Estimated by a model fitted to DFT

estimated r²SCAN+rVV10 run on P4/mmm NbRu(110) on I4/mcm Hf2Si(101) finished: interfacial work of separation = 4.7 J m-2
estimated r²SCAN+rVV10 run on BaF2(110) [Fm-3m] with a TaSb2(001) [C2/m] overlayer (remark: this method failed a lab check: work of separation) finished: interfacial work of separation = 1 J m-2
estimated r²SCAN+rVV10 run on LaZn(110) [Pm-3m] with a WC(11-20) [P-6m2] overlayer finished: interfacial work of separation = 3.2 J m-2
estimated r²SCAN+rVV10 run on FeNi3(110) [Pm-3m] with a Ni3Si(111) [Pm-3m] overlayer finished: interfacial work of separation = 4 J m-2
estimated r²SCAN+rVV10 run on Ca3WO6(10-1) [P21/c] with a HfRu(110) [Pm-3m] overlayer (remark: this method failed a lab check: work of separation) finished: interfacial work of separation = 2.6 J m-2
estimated r²SCAN+rVV10 run on Ni(111) [Fm-3m] with an YMg(100) [Pm-3m] overlayer finished: interfacial work of separation = 3.7 J m-2
estimated r²SCAN+rVV10 run on RbHoS2(11-20) [R-3m] with a Si(111) [Fd-3m] overlayer finished: interfacial work of separation = 1.2 J m-2
estimated r²SCAN+rVV10 run on ThNi2(10-11) [P6/mmm] with a Be(10-11) [P63/mmc] overlayer finished: interfacial work of separation = 3.2 J m-2
estimated r²SCAN+rVV10 run on Nb5N6(0001) [P63/mcm] with a Ti3AlC2(0001) [P63/mmc] overlayer finished: interfacial work of separation = 2.1 J m-2
estimated r²SCAN+rVV10 run on Pnma NaMgF3(001) on P-43m Cu3VSe4(110) finished: interfacial work of separation = 0.6 J m-2
estimated r²SCAN+rVV10 run on NiFe2O4(100) [Imma] [spinel (110)] with a BaO2(001) [I4/mmm] overlayer finished: interfacial work of separation = 0.7 J m-2
estimated r²SCAN+rVV10 run on TiTe2(0001) [P-3m1] with a TiW(100) [Fd-3m] [bcc (100)] overlayer finished: interfacial work of separation = 2.1 J m-2
estimated r²SCAN+rVV10 run on Zr(0001) [P63/mmc] with a NbB2(0001) [P6/mmm] overlayer finished: interfacial work of separation = 7.5 J m-2
estimated r²SCAN+rVV10 run on K3AuO(110) [Pm-3m] with a CuBS2(101) [I-42d] overlayer finished: interfacial work of separation = 0.6 J m-2
estimated r²SCAN+rVV10 run on CuPd(110) on Ta-ended TaN(0001) (tungsten carbide structure) (remark: this method has passed no lab check, and failed one on pairs that react) finished: interfacial work of separation = 5 J m-2
estimated r²SCAN+rVV10 run on Ir(001) on orthorhombic perovskite-structured NaTaO3(001) (remark: this method failed a lab check: a work of adhesion's change between two substrates) finished: interfacial work of separation = 1.4 J m-2